README: all listed values are machine-learned estimates of what the stated method would give and should not be cited as calculations or measurements. Some random noise has been added.

Estimated DFT-HSE06 binding energy of the complex (neutral defects, > 0 is attractive) for substitutional aluminum on the germanium site adjacent to substitutional hydrogen on the silicon site in zincblende Si0.5Ge0.5 (long-range-ordered alloy): 1.4 eV.
The estimated DFT-HSE06 data give the binding energy of the complex (neutral pair from neutral constituents, > 0 is attractive) for a substitutional magnesium impurity at the silicon site neighboring a manganese interstitial defect (Mg(Si)–Mn(i)) in zinc-blende Si0.5Ge0.5 (alloy in an ordered configuration) as 1.9 eV.
The estimated DFT-HSE06 data give the attachment energy (one extra neutral interstitial joining a neutral cluster, positive if bound) for the Ru interstitial bound to a cluster of four Al substituted next to a vacancy in diamond cubic Si (Fd-3m) as 2.40 eV.
The interstitial-to-cluster binding energy that estimated DFT-HSE06 assigns to one Cu atom in an interstitial position added to a vacancy whose nearest neighbours include four Ga in silicon (remark: all defects neutral) is 2.1 eV.
Based on estimated DFT-HSE06, the E_b (isolated defects minus complex) for neutral pair from neutral constituents for carbon on a lattice site adjacent to arsenic on a lattice site (C_Ge–As_Ge) in diamond-cubic Ge is estimated at 0.1 eV.
Question: For the complex formed by vanadium in an interstitial position and Ag in an interstitial position in germanium, what is the binding energy (positive if they attract) (between neutral defects) in estimated DFT-HSE06? Answer: 1.0 eV.
The estimated DFT-HSE06 functional places the pairing energy (isolated defects minus complex) for neutral defects for germanium-site antimony neighboring germanium-site selenium in zinc-blende Si₀.₅Ge₀.₅ (an ordered alloy) at 0.3 eV.
Here the binding energy (positive if they attract) (between neutral defects) for the C-Cr pair (C_Si–Crᵢ) in diamond cubic elemental silicon is given by estimated DFT-HSE06 as about 0.7 eV.
Modelling one Fe atom in an interstitial position added to a complex of one vacancy and two Al on adjoining lattice sites in diamond cubic silicon with estimated DFT-HSE06, one finds that the sequential binding energy (energy with which the preformed neutral cluster holds one further neutral interstitial) is 2.7 eV.
